Rough figures, taken from calculations and perturbed at random

ferroelectric orthorhombic HfO2, N_O-Ta_Hf pair by approximate HSE06 -> charge-conserving binding energy for N_O(+1) + Ta_Hf(+1) → N_O–Ta_Hf(+2) -0.4 eV